Estimates, from a fitted model

# ML-estimated Debye temperature [K]; ML-estimated polycrystalline shear modulus [gigapascals]; ML-estimated bulk modulus [GPa]; ML-estimated ΔH_f [eV/atom]; ML-estimated maximum zone-centre phonon frequency [wavenumbers]
Cs1 Ga1 O2: 292, 29.7, 69, -2.12, 730
NiSb3: 239, 39.8, 88, -0.17, 230
Br1 Fe3 K1 Li2 O14 P4: 467, 36.2, 67, -2.33, 1200
La0.95Nd0.05Cu0.4Te2: 214, 26.6, 54, -1.38, 180
Li2 Pb1: 199, 15.9, 27.9, -0.36, 350
Al1 Na1 S6 Si2: 317, 17.3, 31.2, -1.10, 630
Pd0.23Rh0.77: 437, 120, 244, 0.01, 230
N1 Pt2 Sn1: 193, 40.1, 170, -0.14, 550
Cd0.02Sr0.98Se: 256, 29.1, 46.6, -2.30, 140
Ge1 Ni2 V1 (Fm-3m, No. 225): 264, 43.5, 180, -0.33, 230
Pm-3m AlRh0.33Cu0.67: 444, 76, 142, -0.55, 380
O8 Ti1 W2: 336, 33.2, 79, -2.46, 1000
Mg1 Pd1 Sn1: 265, 30.3, 86, -0.59, 240
Mg4 P6 Pd7: 273, 43.8, 121, -0.66, 410
Bi3 Ga1 Pd1: 132, 14.9, 57, -0.21, 170
Dy12Fe2.8Ga2.2: 214, 27.8, 58, -0.27, 190
Cs3 Te4 V1: 101, 4.99, 11.9, -0.92, 300
H2 Mo1 O6 Si1: 393, 24.2, 31.3, -1.99, 2500
Tl5Se3: 99.1, 9.7, 23.1, -0.32, 160
In20 P1 Zn4: 149, 12.7, 44.4, -0.04, 190
F-43m Gd4InIr: 187, 28.9, 64, -0.59, 170
Hf1 Nb1 Sb1: 265, 59, 130, -0.58, 230
Cl3 Si1: 149, 3.80, 7.1, -1.32, 600
Au1 In14 Pd4 Pr2 Yb2: 207, 31.8, 78, -0.63, 200